According to ML-r²SCAN, Ta12SiH2C6 [R3, no. 146] has an imaginary dielectric function ε_2 (interband only) at 2 eV of 22.3.
At the ML-r²SCAN level, CoNi9Zn2 [P4/mmm, no. 123] shows an imaginary dielectric function ε_2 (interband only) at 2 eV of 21.2.
According to ML-r²SCAN, Ca15Cu7Ag3GeIr2 [Cmc2_1, no. 36] has an imaginary dielectric function ε_2 (interband only) at 2 eV of 11.1.
According to ML-r²SCAN, Pb2AuO [Cmcm, no. 63] has an imaginary dielectric function ε_2 (interband only) at 2 eV of 11.8.